# A fitted model's guesses for possibly hypothetical materials (not first-principles results)

Task: estimate the ML-r2SCAN+rVV10 with HSE06 band edges result for Pa-3 PtP2(100) on F-43m CdS(100).
Answer: valence band step from CdS to PtP₂ 0.87 eV

Q: What does ML-r2SCAN+rVV10 with HSE06 band edges give for a lead (111)/corundum-structured indium oxide (011̄2) stack?
A: The Schottky barrier Φn is -0.23 eV.

Q: What does ML-r2SCAN with HSE06 band edges give for the point defect V_P in Be₂Sn₂AsP₃ in #5 (in the growth limit that most favours this defect) (remark: further charges may be stable)?
A: The formation energy (EF = Eg/2) is 1.61 eV.

Task: estimate the ML-DFT-r2SCAN result for crystalline ReW on amorphous HfO2 (remark: a learned potential made the glass).
Answer: rigid work of separation 2.83 J/m2

Q: What does ML-r2SCAN with HSE06 band edges give for the N-terminated diamond (001)/AuIn₂ interface (remark: this method failed a lab check)?
A: The Schottky barrier Φn is 3.32 eV.

Q: What does ML-HSE06 + spin-orbit coupling give for the indium phosphide/GaSb₀.₅As₀.₅ heterojunction, pseudomorphic on In₀.₇₅Al₀.₂₅As(001) (remark: this method failed a lab check)?
A: The valence band step from GaAs₀.₅Sb₀.₅ to InP is -0.76 eV.

Task: estimate the ML-r2SCAN+rVV10 result for Ga₂BiTe in #164.
Answer: estimated energy band gap 0.00 eV

Q: What does ML-r2SCAN+rVV10 give for amorphous Ta52Si48 oxide (remark: a learned potential made the glass)?
A: The ρ is 5.01 g cm⁻³.